Worth remembering: Zn<sub>3</sub>Gd has an ML-estimated heat of formation of -0.48 eV/at..
Worth remembering: VH has an ML-estimated heat of formation of -0.23 eV/at..
Worth remembering: hexagonal Ru<sub>0.54</sub>Rh<sub>0.46</sub> [P6<sub>3</sub>/mmc, no. 194] has an ML-estimated heat of formation of 0.00 eV/at..
Worth remembering: PdSnO<sub>3</sub> has an ML-estimated heat of formation of -1.44 eV/at..
Worth remembering: In<sub>2</sub>Fe has an ML-estimated heat of formation of 0.03 eV/at..
Worth remembering: GaAl0.07Rh4.93 [P6/mmm] has an ML-estimated heat of formation of -0.26 eV/at..
Worth remembering: matlockite-type CeBrO has an ML-estimated heat of formation of -3.24 eV/at..
Worth remembering: FeHf has an ML-estimated heat of formation of -0.35 eV/at..